A fitted model's guesses for possibly hypothetical materials:

compound, symmetry, functional, interband ε_2 at 1 eV
orthorhombic Sr2CuGe6, "Amm2, no. 38", ML-DFT (r2SCAN), 29.1
hexagonal Si3Sn3As2Pd8, "P-6m2, no. 187", ML-DFT (r2SCAN), 34.5
TaAgAu4, P4/mmm, ML-DFT (r2SCAN), 42.0
tetragonal ScMg4Ru2, "P4_2/mnm, no. 136", ML-DFT (r2SCAN), 36.7
Y4ScBeAlZn2Pt, F-43m, ML-DFT (r2SCAN), 35.2
monoclinic La3Pd2Zn4, "C2/m, no. 12", ML-DFT (r2SCAN), 45.1
orthorhombic Y6RhZn2, "Immm, no. 71", ML-DFT (r2SCAN), 36.5
hexagonal In3Cu2NiAg6Sn2F3, "P-62m, no. 189", ML-DFT (r2SCAN), 34.0